Predictions of a model fitted to DFT for possibly hypothetical materials (not calculations)

Within ML-DFT (r2SCAN), triclinic Hf4Zr16O37Se (space group P1) is found to have an electronic permittivity by r2SCAN of 5.79.
Within ML-hybrid DFT (HSE06), monoclinic Zn3Be4O7 (space group P2_1) is found to have an electronic permittivity of 3.27.
Sr3PbSe4 (space group Pm-3m) was studied in ML-DFT (r2SCAN), where its electronic permittivity by r2SCAN equals 7.37.
trigonal TlBiO3 (space group P-31c) was studied in ML-hybrid DFT (HSE06), where its electronic permittivity equals 6.08.
Within ML-r²SCAN and r²SCAN+rVV10, RbLaHgS3 (space group Cmcm) is found to have an electronic permittivity of 4.87.
monoclinic SrSb2O4 (space group C2/m) was studied in ML-hybrid DFT (HSE06), where its electronic permittivity equals 3.88.
Within ML-HSE06+D3, triclinic Cs2SrSm2SiO7 (space group P-1) is found to have an electronic permittivity of 3.19.
Within ML-hybrid DFT (HSE06), orthorhombic HfZrGeSe3O12 (space group Pmmn) is found to have an electronic permittivity of 3.47.
monoclinic NaSnGeCl5 (space group C2/c) was studied in ML-DFT (r2SCAN), where its electronic permittivity by r2SCAN equals 3.55.
triclinic Tb3AuO6 (space group P-1) was studied in ML-r²SCAN and HSE06, where its electronic permittivity equals 4.34.
Within ML-r²SCANh, TlPbAgAs2S5 (space group P-1) is found to have an electronic permittivity of 7.50.
Within ML-DFT (r2SCAN), orthorhombic RhAsO4 (space group Cmcm) is found to have an electronic permittivity of 5.49.
MgTi2O2(AsO4)2 (space group P21/c) was studied in ML-r²SCAN0, where its electronic permittivity equals 3.36.
tetragonal Li2BeSb2SeF16 (space group P4/mmm) was studied in ML-hybrid DFT (HSE06), where its electronic permittivity equals 2.05.
Within ML-r²SCANh, tetragonal HgBe7Te8 (space group P-42m) is found to have an electronic permittivity of 7.09.
triclinic La4Nd4Ti3Si3O24 (space group P1) was studied in ML-DFT (r2SCAN), where its electronic permittivity by r2SCAN equals 4.28.
BaSi6N8 (space group Imm2) was studied in ML-hybrid DFT (HSE06), where its electronic permittivity equals 4.29.
Within ML-hybrid DFT (HSE06), Sr7Ca8Be14Ga2O32 (space group Cmcm) is found to have an electronic permittivity of 3.10.
tetragonal CaHg3Te4 (space group I-42m) was studied in ML-DFT (r2SCAN), where its electronic permittivity by r2SCAN equals 9.6.
cubic Na4Sn3O8 (space group P4_132) was studied in ML-DFT (r2SCAN), where its electronic permittivity by r2SCAN equals 3.16.
Within ML-PBEsol+U, tetragonal barium chromate (space group I4_1/amd) is found to have an electronic permittivity of 3.38.
Within ML-DFT (r2SCAN), Gd3Lu5O12 (space group P1) is found to have an electronic permittivity of 3.95.
Within ML-r²SCAN and r²SCAN+rVV10, rhombohedral NaSr2TmSe4 (space group R-3m) is found to have an electronic permittivity of 5.04.
BiInO3 (space group R-3) was studied in ML-hybrid DFT (HSE06), where its electronic permittivity equals 4.51.